Neural-network predictions for real and hypothetical materials (not simulated directly).

amorphous Al72B28 oxynitride with 24% N | ML-r²SCAN with HSE06's shift (remark: a learned potential made the glass; this method failed a lab check) | predicted band gap energy by the Tauc method 5.31 eV
amorphous Al64Ge29B7 oxynitride with 41% N | ML-r²SCAN with HSE06's shift (remark: a learned potential made the glass; this method failed a lab check) | predicted band gap energy by the Tauc method 4.07 eV
amorphous Si66Ti18La16 oxide | ML-r²SCAN with HSE06's shift (remark: a learned potential made the glass; this method failed a lab check) | predicted band gap energy by the Tauc method 4.70 eV
amorphous 58.2SiO2-22.7B2O3-19.1Ta2O5 (mol%) | ML-r²SCAN with HSE06's shift (remark: a learned potential made the glass; this method failed a lab check) | predicted band gap energy by the Tauc method 5.30 eV
amorphous 69.8SiO2-16.3Li2O-14TiO2 (mol%) | ML-r²SCAN with HSE06's shift (remark: a learned potential made the glass; this method failed a lab check) | predicted band gap energy by the Tauc method 4.71 eV
amorphous Te49Si27S24 | ML-r²SCAN with HSE06's shift (remark: a learned potential made the glass; this method failed a lab check) | predicted band gap energy by the Tauc method 1.21 eV
amorphous 56In2O3-30.4SiO2-9.6WO3-4La2O3 (mol%) | ML-r²SCAN with HSE06's shift (remark: a learned potential made the glass; this method failed a lab check) | predicted band gap energy by the Tauc method 3.23 eV
a-Ga11Sn25Se64 | ML-r²SCAN with HSE06's shift (remark: a learned potential made the glass; this method failed a lab check) | predicted band gap energy by the Tauc method 1.03 eV
a-Ga0.83Y0.11Bi0.06O1.306N0.129 | ML-r²SCAN with HSE06's shift (remark: a learned potential made the glass; this method failed a lab check) | predicted band gap energy by the Tauc method 3.49 eV
amorphous 71.3GeO2-22.3TiO2-6.4La2O3 (mol%) | ML-r²SCAN with HSE06's shift (remark: a learned potential made the glass; this method failed a lab check) | predicted band gap energy by the Tauc method 4.65 eV
amorphous 62.1Al2O3-27.6SiO2-10.3B2O3 (mol%) | ML-r²SCAN with HSE06's shift (remark: a learned potential made the glass; this method failed a lab check) | predicted band gap energy by the Tauc method 6.02 eV
a-Ag14As18Te42S26 | ML-r²SCAN with HSE06's shift (remark: a learned potential made the glass; this method failed a lab check) | predicted band gap energy by the Tauc method 0.57 eV